ML estimates for real and hypothetical materials:

Formula	Symmetry	Theory	Hole polaron effective mass [m₀]
Na2TeO3	P21/c	ML-r2SCAN meta-GGA	4.6
Ga₃Ag₃SiSe₈	P4̄	ML-r2SCAN meta-GGA	0.93
Tl₂S₃	Cm	ML-r²SCAN+rVV10 and r²SCAN	1.30
W₃SeO₈	P1̄	ML-r²SCAN+rVV10 and r²SCAN	4.4
RbBS3	P21/c	ML-r2SCAN meta-GGA	4.9
Al₂CaP₂	P6₃/mmc	ML-r2SCAN meta-GGA	0.269
Zn2Be3O3Te2	P321	ML-r2SCAN meta-GGA	0.86
AlLaBa₂S₅	P1̄	ML-r²SCAN+rVV10 and r²SCAN	3.05
Ga₂In₂ZnAs₄Te	Cm	ML-r2SCAN meta-GGA	0.305
ZnTmNaSe₃	Cmcm	ML-r²SCAN+rVV10 and r²SCAN	1.03
Ga₂ZrSb₂	P6₃/mmc	ML-r2SCAN meta-GGA	0.318
Sr₃TeSe₂	P3̄m1	ML-r²SCAN+rVV10 and r²SCAN	1.00
CdSbS₂At	Pnma	ML-r2SCAN meta-GGA	1.79
PbTe2	Pa-3	ML-r²SCAN+rVV10 and r²SCAN	0.216
Au₃SbS₃	R3c	ML-r2SCAN meta-GGA	0.71
Ba2S3	I41md	ML-r²SCAN+rVV10 and r²SCAN	3.51
Ca12Bi4PN3	Im-3m	ML-r²SCAN+rVV10 and r²SCAN	0.249
ZnHg₄S₅	R3m	ML-r2SCAN meta-GGA	0.78
SrSbAgTe₃	Cmcm	ML-r²SCAN+rVV10 and r²SCAN	0.82
BeBa₂SbAs	Cmc2₁	ML-r²SCAN+rVV10 and r²SCAN	0.46
CeSeO	P3m1	ML-r²SCAN+rVV10 and r²SCAN	0.94
HgGa₁₂Mg₃Te₁₄Se₂	Pmn2₁	ML-r²SCAN+rVV10 and r²SCAN	0.64
IrSi₃As₃	P1	ML-r2SCAN meta-GGA	0.38
AgLaSrSeS₂	Cmcm	ML-r²SCAN+rVV10 and r²SCAN	1.72
MgGeAsP	Cc	ML-r2SCAN meta-GGA	0.270
Ag2MgGeO4	Pmn21	ML-r2SCAN meta-GGA	6.5
Sr₂S₃	I4₁md	ML-r²SCAN+rVV10 and r²SCAN	2.90
GaInTl₆Se₆O₆	R3m	ML-r²SCAN+rVV10 and r²SCAN	1.99
TiAg₂O₃	P2₁/c	ML-r2SCAN meta-GGA	4.8
Sc2FePtSn2	I-42d	ML-r2SCAN meta-GGA	1.88
RbTm2Hf2TlSe8	P-1	ML-r2SCAN meta-GGA	1.15
MgAg₂GeSe₄	I4̄2m	ML-r2SCAN meta-GGA	0.83